Machine-learning estimates, not calculations

wurtzite beryllium oxide (P6_3mc), (Ca_Be–B_Be) defect complex
functional: surrogate HSE
remark: shallow levels aren't counted
(3-/4-) level relative to the valence band maximum: 8.96 eV

monoclinic hafnium oxide, (Be_i–Be_Hf) defect complex
functional: ML-predicted HSE
remark: shallow levels aren't counted
(2+/0) level relative to the valence band maximum: 0.78 eV

corundum (alumina), (V_O–S_O) defect complex
functional: ML-predicted HSE
remark: shallow levels aren't counted
(4+/2+) level relative to the valence band maximum: 0.9 eV

bixbyite indium oxide, interstitial vanadium adjacent to gallium incorporated on the indium sublattice
functional: ML-HSE
remark: shallow levels aren't counted
(2+/+) level relative to the valence band maximum: 2.36 eV

silicon, (Ni_i–Ag_Si) defect complex
functional: ML-predicted HSE
remark: shallow levels aren't counted
(+/0) level relative to the valence band maximum: 0.2 eV

beta-gallium oxide, (Ti_Ga–Re_Ga) defect complex
functional: ML-HSE
remark: shallow levels aren't counted
(+/0) level relative to the valence band maximum: 3.68 eV

indium phosphide, (H_i–C_In) defect complex
functional: ML-predicted HSE
remark: shallow levels aren't counted
(2+/0) level relative to the valence band maximum: 0.72 eV

C (Fd-3m), As on C's site next to Pt on C's site
functional: ML-HSE
remark: shallow levels aren't counted
(+/0) level relative to the valence band maximum: 1.49 eV